Output of a DFT surrogate for known or invented materials (not simulated directly):

C12H9Cl2N5OFe2 (C2/c) by ML-r2SCAN+rVV10 shifted to the HSE06 gap → refractive index at long wavelengths 1.89